Surrogate-model predictions

Crystal  Symmetry  System  Method  Remark  Result
monoclinic HfO2  P21/c  Sn on Hf's site next to interstitial N  surrogate HSE06  -  binding energy (positive if they attract) (between neutral defects) 0.17 eV
α-quartz SiO2  -  first-neighbour pair formed by B at a site normally held by Si and Sr occupying one Si site  ML-estimated HSE06  shallow levels aren't counted  distance of the 0/-1 level below the conduction band 5.29 eV
rock-salt MgO  -  Y atom occupying a Mg site beside S at an O site  ML-estimated HSE06  shallow levels aren't counted  ε(+3/+1) − E_V 0.2 eV
4H-SiC  -  nearest-neighbour configuration of Ta on the Si sublattice and C at an interstitial site  ML-predicted HSE06  -  binding energy of the pair in charge state +2 0.35 eV
diamond (C)  -  Ti on C's site next to interstitial Ni  ML-estimated HSE06  -  stabilization energy of the pair in Ti_C(0) + Ni_i(0) → Ti_C–Ni_i(0) 1.03 eV
zinc-blende GaAs  F-43m  C on As's site next to Ga on As's site  ML-predicted HSE06  -  binding energy (positive if they attract) (C_As(-1) + Ga_As(+1) → C_As–Ga_As(0)) 0.48 eV
zinc-blende InP  F-43m  single B atom replacing In with the I_P substitutional defect as its nearest neighbour  estimated HSE06  shallow levels aren't counted  ε(+2/0) referenced to the valence band edge 1.13 eV
silicon  -  Mg_Si-H_i complex  ML-HSE06  shallow levels aren't counted  +1/0 charge-state transition energy above the VBM 0.18 eV
wurtzite AlN  P63mc  extra Cr atom between lattice sites immediately neighbouring substitutional Re on the Al site  ML-predicted HSE06  -  complex binding energy for total charge -1 1.54 eV
α-Al2O3  -  nearest-neighbour pair of C occupying one Al site and one Na atom in place of a host Al atom  estimated HSE06  -  fixed-charge binding energy (q = -7) -0.74 eV
cubic BN  -  S on N's site next to interstitial Co  ML-estimated HSE06  -  energy released by the reaction S_N(+1) + Co_i(0) → S_N–Co_i(+1) 0.17 eV
monoclinic ZrO2  -  Si(i) in charge state 0  estimated r2SCAN  -  long-range migration barrier 2.31 eV
beta-Si3N4  P63/m  Ca replacing a Si atom paired with Sn replacing a Si atom  ML-estimated HSE06  -  binding energy (positive if they attract) (Fermi level at mid-gap) -0.06 eV
InGaZnO4  P2/m  interstitial Mn atom and substitutional Hf on the Zn site side by side, an ordered alloy  surrogate HSE06  shallow levels aren't counted  thermodynamic +4/+3 level above the valence band 1.48 eV
In2O3  -  interstitial Zr in charge state +2, bixbyite  estimated r2SCAN  -  migration barrier 1.87 eV
β-Ga2O3  -  single Cl interstitial immediately neighbouring Fe substituting for Ga  surrogate HSE06  shallow levels aren't counted  +1/0 level relative to the VBM 2.54 eV
hafnon, HfSiO4  -  Mo on interstitial sites, q = +3  ML-predicted HSE06  -  activation energy for migration 1.22 eV
wurtzite ZnO  -  substitutional sulfur on the oxygen sublattice beside oxygen in place of one zinc atom  ML-estimated HSE06  -  binding energy of the pair in charge state -1 1.8 eV
bixbyite Sc2O3  -  As on Sc's site next to Zr on Sc's site  ML-predicted HSE06  -  binding energy (Fermi level at the conduction band's bottom) 0.62 eV
C-type yttria  -  zirconium incorporated on the yttrium sublattice next to vanadium at an interstitial site  ML-HSE06  shallow levels aren't counted  (−1/−2) level relative to the valence band maximum 5.56 eV
alpha-quartz GeO2  P3121  Mn_i defect directly beside Sn on the Ge sublattice  ML-predicted HSE06  -  binding energy evaluated at the host's own trapped hole's level 0.04 eV
rutile TiO2  P42/mnm  Cr_i defect adjacent to a single Ni interstitial  ML-predicted HSE06  shallow levels aren't counted  ε(+4/+3) above the valence band maximum 1.73 eV
wurtzite GaN  -  interstitial Be and the Ga_i defect side by side  ML-HSE06  -  binding energy (positive if they attract) (Be_i(+2) + Ga_i(+1) + e⁻ → Be_i–Ga_i(+2)) 0.09 eV
HfZrO4  Pc  Y on Zr's site next to interstitial O, an ordered alloy  surrogate HSE06  shallow levels aren't counted  thermodynamic charge transition level (+2/+1) from the valence band 0.58 eV